Machine-learning estimates, not calculations

Q: What does ML-HSE06 give for an aluminum atom occupying a hafnium site next to a Cu_i interstitial in m-HfO2?
A: The binding energy evaluated at the conduction band's bottom is 0.47 eV.

Task: estimate the estimated HSE result for vanadium in an interstitial position next to a Zn-on-Y substitution in cubic Y2O3 (remark: shallow levels aren't counted).
Answer: ε(0/+) − Ev 3.63 eV

Q: What does ML-predicted HSE06 give for Sb migration by the interstitial mechanism in AlAs (F-43m) (zinc-blende, charge +1)?
A: The migration barrier is 0.94 eV.

Q: What does estimated HSE06 give for a carbon atom occupying an indium site next to a silicon atom occupying an indium site in c-In2O3?
A: The fixed-charge binding energy (q = +3) is 0.82 eV.

Task: estimate the ML-estimated HSE06 result for a nearest-neighbor pair of W substituting for In and a Mo atom occupying an In site in ZB InP.
Answer: binding energy when E_F lies at the valence band's top -1.36 eV

Q: What does surrogate r2SCAN give for scandium migration by the vacancy mechanism in TaC (Fm-3m) (rock-salt, on Ta's site, paired with a vacancy of Ta)?
A: The migration barrier is 4.83 eV.

Task: estimate the ML-HSE06 result for an interstitial F atom as a nearest neighbour of interstitial K in SiGe, ordered as zinc blende (the real alloy is random).
Answer: fixed-charge binding energy for F_i(-1) + K_i(+1) → F_i–K_i(0) 0.6 eV

Q: What does estimated HSE06 give for an In_La substitution beside hafnium substituting for aluminum in rhombohedral LaAlO3 (R-3c)?
A: The binding energy (positive if they attract) (Hf_Al(+1) + In_La(0) + 2 e⁻ → Hf_Al–In_La(-1)) is 0.27 eV.

Task: estimate the surrogate HSE06 result for interstitial Br diffusion in ZrSiO4 (I41/amd) (zircon-type, charge +1).
Answer: energy barrier for diffusion (excluding formation) 0.32 eV

Task: estimate the estimated HSE06 result for Ga at a Si site paired with substitutional Sn on the Hf sublattice in hafnon, HfSiO4.
Answer: energy gain upon Ga_Si(-1) + Sn_Hf(0) → Ga_Si–Sn_Hf(-1) 0.19 eV

Task: estimate the ML-HSE06 result for Sc on Si's site next to interstitial vanadium (V, which isn't a vacancy) in 4H-SiC (P63mc).
Answer: binding energy for Sc_Si⁻ + vanadium_i²⁺ → (Sc_Si–vanadium_i)⁺ (positive means attraction) 1.6 eV

Q: What does ML-HSE06 give for S on Si's site next to interstitial Cr in diamond cubic Si (remark: shallow levels aren't counted)?
A: The transition level above valence band (+2/+1) is 0.1 eV.

Task: estimate the surrogate HSE06 result for Si occupying one O site and a single S atom replacing O on neighbouring sites in wurtzite BeO (P63mc).
Answer: binding energy (positive if they attract) (S_O(0) + Si_O(+4) → S_O–Si_O(+4)) 1.49 eV

Task: estimate the ML-estimated r2SCAN result for the Cu_Zr–V_Zr complex carrying total charge -6 in ZrO2 (P21/c) (monoclinic).
Answer: migration barrier 2.2 eV

Q: What does ML-predicted HSE06 give for the Cu_B-N_B complex in bulk hexagonal BN?
A: The neutral-state association energy is 2.93 eV.

Q: What does ML-estimated HSE06 give for interstitial manganese beside a tellurium atom occupying a nitrogen site in β-Si3N4 (remark: shallow levels aren't counted)?
A: The +2/+1 transition level relative to the CBM (downward) is 3.38 eV.

Task: estimate the estimated HSE06 result for a complex of In on the Sn sublattice and Nb at a site normally held by Sn at nearest-neighbour separation in α-SnO (P4/nmm).
Answer: binding energy for all-neutral constituents 0.88 eV

Q: What does surrogate HSE06 give for one Cd atom in place of a host Te atom and Ta on the Cd sublattice side by side in zinc-blende CdTe (F-43m)?
A: The binding energy in the neutral charge state is 0.6 eV.

Q: What does estimated HSE06 give for a V_O vacancy beside a Cu_Al substitution in θ-Al2O3 (remark: shallow levels aren't counted)?
A: The -1/-2 thermodynamic level (from VBM) is 4.69 eV.

Q: What does ML-predicted HSE06 give for diffusing Re interstitials with charge +2 in ZnSe (F-43m) (zinc-blende)?
A: The kinetic barrier to long-range diffusion is 1.04 eV.

Task: estimate the ML-HSE06 result for Ca at a site normally held by Ga and Na on the Ga sublattice side by side in wurtzite GaN (P63mc).
Answer: charge-conserving binding energy for Ca_Ga(0) + Na_Ga(+1) → Ca_Ga–Na_Ga(+1) 1.01 eV

Task: estimate the surrogate r2SCAN result for Se atom at an interstitial site with charge +1 in zinc-blende ZnS.
Answer: migration barrier 0.82 eV

Q: What does surrogate r2SCAN give for the interstitial As atom [+1] in ZnO (P63mc) (wurtzite)?
A: The migration barrier is 0.72 eV.

Q: What does surrogate HSE06 give for a Ta_Mo substitution paired with a F atom at an interstitial site in 2H-MoS2 (P63/mmc)?
A: The binding energy, neutral complex from neutral partners is 0.05 eV.